All values below are estimates from a machine-learned model of what the named method would give, not calculations or measurements. Some random noise has been added.

With the ML-estimated HSE06 functional, the defect-pair binding energy for SiC (P63mc) containing the Ag_i defect and Co occupying one Si site as nearest neighbours (remark: all defects neutral) works out to 4.6 eV.
The ML-estimated HSE06 value of the pair binding strength (energy by which the neutral pair lies below its separate neutral constituents) for the 1NN complex of Cl substituting for O with Zn substituting for Si in orthorhombic Si2N2O is 6.08 eV.
This section concerns a cluster of two Te and one B substituted next to a vacancy in Si (Fd-3m), whose total binding energy (neutral cluster relative to all its separate neutral parts, positive if bound) in ML-estimated HSE06 is 6.4 eV.
When a defect pair in SiGe with C at an interstitial site next to a single H interstitial is treated with ML-estimated HSE06, the neutral-pair binding energy is 2.83 eV.
Method: ML-estimated HSE06; property: pair binding energy; structure: Cl on a host lattice site adjacent to Zr at an interstitial site in Ge (remark: all defects neutral); value: 2.6 eV.
ML-estimated HSE06 | the nearest-neighbour configuration of C occupying one Ge site and Cd occupying one Ge site in Ge (Fd-3m) (remark: all defects neutral) | binding energy | about 0.8 eV
For Ni(111) on rhombohedral trifluoride-type AlF3(11-20) with 3/4 ML of S where the two meet (remark: this method failed a lab check: a work of adhesion's change between two substrates), the ML-estimated r2SCAN+rVV10 relaxed work of separation (impurity left on the energetically preferred surface) is about 0.44 J/m2.
